Approximate values: calculated results with some random noise added.

Result for tetragonal Ba2SnO4(001) on orthorhombic BaB2Se6(001), approximate r2SCAN+rVV10 with HSE06 band edges level, hole barrier from Ba2SnO4 into BaB2Se6: 0.72 eV.
Estimated segregation energy per defect for a Σ7(123) grain boundary in Cu with C in hole 1 and C in hole 2 (approximate r2SCAN (VASP, on a learned potential's structure, mesh ang: 32)): about -0.66 eV.
If you need the E_f^vac for diffusion of copper-site silicon via copper vacancies in fcc copper, approximate DFT-r2SCAN gives about 0.91 eV.
The binding energy for neutral defects (energy cost of separating the pair) obtained with approximate DFT-HSE06 for N on As's site next to interstitial Li in zinc-blende GaAs (F-43m) is about -0.3 eV.
Approximate DFT-HSE06 predicts the 3D migration barrier for K_i migration in zincblende cadmium telluride (singly positive) to be about 1.50 eV.
The approximate DFT-HSE06 value of the migration energy for two-dimensional diffusion in the (0 0 1) plane for diffusion of oxygen-site fluorine via oxygen vacancies in hexagonal lanthanum oxide (singly positive) (remark: At the highest saddle the closed shell isn't the lowest electronic state; In r2SCAN a state with 2 unpaired electrons is lower at the lowest form or the saddle, and no path was calculated in it) is about 2.1 eV.
The entry for the junction between In0.375Ga0.625As and AlAs0.8125Sb0.1875, (110) orientation, at the in-plane lattice constant of InP records the approximate HSE06 + SOC hole barrier from In0.375Ga0.625As into AlAs0.8125Sb0.1875 as 0.0 eV.
The table lists the approximate HSE06 + SOC electron barrier from InSb into InAs0.125Sb0.875 for the junction between InSb and InAs0.125Sb0.875, (001) orientation, at the in-plane lattice constant of InAs0.25Sb0.75 (remark: a layer has next to no gap) as about -0.26 eV.
If approximate DFT-HSE06 is used for the zinc-gallium pair (Zn_Sn–Ga_Sn) in tetragonal rutile tin dioxide, the resulting E(−2/−3) - E_VBM is 1.66 eV.
Based on approximate DFT-r2SCAN, the binding energy for Mg_Ga⁰ + Sn_Ga⁺¹ → (Mg_Ga–Sn_Ga)⁺¹ (energy cost of separating the pair) for the tin-magnesium pair (Sn_Ga–Mg_Ga) in beta-gallium oxide (No. 12) is estimated at about -0.2 eV.
For the migration energy for two-dimensional diffusion in the (0 0 1) plane for Br_i migration in 4H-silicon carbide (singly negative), the approximate DFT-HSE06 value is 1.26 eV.
In the case of the 2D heterostructure GaS/InSe (remark: this method failed a lab check: barrier for holes), the hole barrier from InSe into GaS from approximate r2SCAN+rVV10 with HSE06 band edges is 0.07 eV.
Using approximate DFT-HSE06, we find that the binding energy for neutral defects (energy cost of separating the pair) for the carbon-arsenic pair (C_Ga–As_N) in wurtzite gallium nitride (No. 186) (remark: As_N–C_Ga(+1) can rearrange into a lower defect; As_N–C_Ga can rearrange into a lower defect) is 1.47 eV.
For reference, the approximate DFT-r2SCAN 3D migration barrier for Ni_i migration in bixbyite indium oxide (doubly positive, unpaired electrons: 2) is 1.1 eV.
The short answer is that the approximate r2SCAN with HSE06 band edges n-type SBH for Si(111) contacted by Mo3Si, with interfacial Ti (remark: this method failed its lab check) is about 0.5 eV.
Approximate r2SCAN+rVV10 with HSE06 band edges puts the hole barrier from GdTaO4 into Si for P2/c GdTaO4(001) on Fd-3m Si(110) (remark: 4f levels left out) at about -3.32 eV.
The short answer is that the approximate DFT-HSE06 binding energy for F_O⁻¹ + N_O⁻¹ → (F_O–N_O)⁻² (energy cost of separating the pair) for the nitrogen-fluorine pair (N_O–F_O) in zircon-type hafnium silicate (remark: the host may rearrange around F_O–N_O(-2); the host may rearrange around F_O(-1)) is -0.42 eV.
